# Output of a DFT surrogate for real and hypothetical materials (not simulated directly)

When monoclinic AgRhTe4 in P2/m is calculated with ML-DFT (r2SCAN), the Drude plasma energy ħΩ_p is 2.87 eV.
When 32.6TiO2-16.3Lu2O3-30.2ZrO2-20.9HfO2 glass (mol%) is calculated with ML-r²SCAN+rVV10 (remark: a learned potential made the glass), the density ρ is 6.93 g/cm3.
We ran ML-r²SCAN+rVV10 on amorphous Te60Nb35Al5 oxide (remark: a learned potential made the glass) and found that its density ρ is 5.06 g/cm3.
When ZrPd3 in contact with CdSe(0001) is calculated with ML-DFT (r2SCAN), the interfacial energy is 0.85 J m⁻².
We ran ML-DFT (r2SCAN) on amorphous SiO2/HfO2 with a mixed-oxide dipole layer (50% Sc, 50% Te) (remark: a learned potential made the glass; this method failed a lab check; the HfO2 is largely crystalline) and found that its ΔVt is -0.478 V.
When the GaAs/HgxZn1−xSe (x = 0.25) heterojunction grown on InP(001) is calculated with ML-HSE06 + spin-orbit coupling (remark: this method failed a lab check), the valence-band edge of GaAs above that of Hg0.25Zn0.75Se is 0.70 eV.
When Yb3Si5 in contact with O-terminated diamond(001) is calculated with ML-DFT (r2SCAN), the interfacial energy is -3.65 J m⁻².
We ran ML-r²SCAN+rVV10 on 49SiO2-20.4B2O3-15.6Al2O3-15SrO glass (mol%) (remark: a learned potential made the glass) and found that its formation energy is -2.95 eV per atom.
We ran ML-DFT (r2SCAN) on monoclinic NaAgC in C2/c and found that its estimated bandgap is 0.00 eV.
When a film of RbF(100) on hexagonal MoTe2(0001) is calculated with ML-r²SCAN+rVV10 with HSE06 band edges, the valence-band edge of RbF above that of MoTe2 is -2.63 eV.
When alpha-BaSn(PO4)2 is calculated with ML-r²SCAN+rVV10, the effective mass of electrons is 0.67 mₑ.
We ran ML-hybrid DFT (HSE06) on amorphous Sr41Sc35Si24 oxynitride with 23% N (remark: a learned potential made the glass) and found that its estimated electronic band gap taking tail states into account is 3.67 eV.
We ran ML-r²SCAN+rVV10 on the Cr(110)/anti-anatase-type Mo2N(100) interface (remark: this method failed a lab check) and found that its work of separation (WoS) is 3.88 J m⁻².
We ran ML-DFT (r2SCAN) on cubic Cr2Cu in Fm-3m and found that its estimated bandgap is 0.00 eV.
We ran ML-DFT (r2SCAN) on the (103) surface of SrIrGa6 in P4/mmm and found that its workfunction is 4.02 eV.
We ran ML-r²SCAN+rVV10 on 40.8Ta2O5-46.2TiO2-13.1Bi2O3 glass (mol%) (remark: a learned potential made the glass) and found that its Young modulus is 89 GPa.
We ran ML-r²SCAN+rVV10 on amorphous Ti71Pb18W11 oxide (remark: a learned potential made the glass) and found that its Young modulus is 81 GPa.
When MgY in contact with O-terminated diamond(001) is calculated with ML-r²SCAN with HSE06 band edges (remark: this method failed a lab check), the Schottky barrier height for electrons is 4.08 eV.
We ran ML-DFT (r2SCAN) on 34.3Al2O3-40.9SiO2-11.7Li2O-13.1SrO glass (mol%) (remark: a learned potential made the glass) and found that its static dielectric constant is 7.20.
We ran ML-DFT (r2SCAN) on amorphous Fe64B16Al20 (remark: a learned potential made the glass) and found that its formation energy is -0.04 eV per atom.
We ran ML-DFT (r2SCAN) on the amorphous ZrO2–crystalline Y3TaN4 interface (remark: a learned potential made the glass) and found that its work per unit area to separate the interface without relaxation is 2.84 J m⁻².
We ran ML-r²SCAN+U on rhombohedral Mg2CrV3O8 in R-3 and found that its effective mass of electrons is 10.7 mₑ.
We ran ML-r²SCAN+rVV10 with HSE06 band edges on single-layer MoTe2 on a Pd(100) electrode (remark: this method failed a lab check) and found that its Schottky barrier height for electrons is 0.86 eV.
We ran ML-DFT (r2SCAN) on the (11-1) surface of BaSr16Ca7F48 in C2/m and found that its ionisation energy is 7.69 eV.
We ran an ML model of the study of a defect (r²SCAN+rVV10, against HSE06's band edges) on Ga on Sn's site in Mg2Sn2Sb3As in C2 (remark: further charges may be stable) and found that its mid-gap defect formation energy in the most favourable chemical-potential limit is 0.40 eV.
We ran ML-DFT (r2SCAN) on CsAlTiO4 in R32 and found that its high-frequency dielectric constant is 2.77.
When triclinic Ag8AlRh7S16 in P1 is calculated with ML-DFT (r2SCAN), the bulk modulus B0 is 97 GPa.
When the BaSnO3/PbHfO3 heterojunction grown on LaScO3(001) is calculated with an ML model of a dielectric-dependent hybrid + spin-orbit coupling (remark: this method failed a lab check), the conduction-band edge of PbHfO3 above that of BaSnO3 is 1.31 eV.
When La and Nb on each other's sites in tetragonal LaNb5Zn4 in P4/mmm (charge: 0) is calculated with ML-DFT (r2SCAN), the antisite pair formation energy (nearby sites) is 1.78 eV.
We ran ML-r²SCAN0 on rhombohedral Y16Zr15TiO56 in R-3m and found that its high-frequency dielectric constant is 3.96.
When monoclinic InCoSO6(001) in C2/c (from the bulk band edges) is calculated with ML-r²SCAN+U, the ionisation energy is 7.44 eV.
We ran ML-r²SCAN+rVV10 on the Zr(0001)/Al2O3(01−12) (corundum type) interface (remark: this method failed a lab check) and found that its work of separation (WoS) is 2.13 J m⁻².